Compound; Symmetry; System; Functional; Remark; Result
melt-quenched amorphous TiAlNb (atomic ratio Ti:Al:Nb = 70:17:13); -; -; ML-r²SCAN; a learned potential made the glass; formation energy -0.02 eV/atom
CsSnSe2S; #194; -; ML-r2SCAN+rVV10; -; hole mass 1.63 m_e
CsNdO2; #166; -; ML-r2SCAN and r2SCAN+rVV10; -; static permittivity 19.5
BaSrNdAlSe5; Fmmm; -; ML-r²SCAN; -; mean electron mass 0.46 electron masses
Ba3Au3Zn; #63; -; ML-r²SCAN; without LO-TO splitting; top optical phonon 147 cm⁻¹
BaAg2Se2; #164; -; ML-r2SCAN and r2SCAN+rVV10; -; electronic permittivity 7.21
K3CaMg5Al3P8; P1; -; ML-r2SCANh; -; energy of formation -0.87 eV per atom
interface of In0.75Ga0.25As0.5625P0.4375 with GaSb0.875As0.125 on In0.962Ga0.038P(001); -; -; ML-HSE06 + spin-orbit coupling; this method failed a lab check; hole barrier from the first layer into the second -0.91 eV
a-SiO2/MoO_x/a-HfO2; -; -; ML-r²SCAN; "a learned potential made the glass; this method failed a lab check; the HfO2 is largely crystalline"; threshold shift -0.245 V
Pn-3m Ag2O(110) with a Pm-3m TmAu(100) overlayer; -; -; ML-r2SCAN+rVV10; this method failed a lab check; work of separation 5.77 J/m²
Pd(111) in contact with B-terminated aluminium diboride-structured TiB2(0001); -; -; ML-r2SCAN+rVV10; this method failed a lab check; work of separation 4.51 J/m²
Ce3Cr2N6; I4/mmm; -; ML-r²SCAN; -; energy of formation -1.32 eV per atom
Mg12As7Te2; C2/m; (201) surface; ML-r²SCAN; -; surface energy 0.50 J/m²
SbAsO4; P3121; at 300 K; ML-r²SCAN; -; isotopically pure lattice thermal conductivity 1.38 W/(m K)
In4SnO7; #31; -; ML-r²SCAN; -; electronic permittivity by r2SCAN 4.26
Mg2GaSbN4; #31; -; ML-r²SCAN; -; electronic permittivity by r2SCAN 5.16